crystal & space group & functional & remark & result \\
\hline
a-Ge29Te9Se62 (at.%) & - & ML-r²SCAN+rVV10 & a learned potential made the glass & formation energy -0.16 eV/atom \\
CoCu2GeAs3(031) surface & Imm2 & ML-r²SCAN+rVV10 & - & work function 4.89 eV \\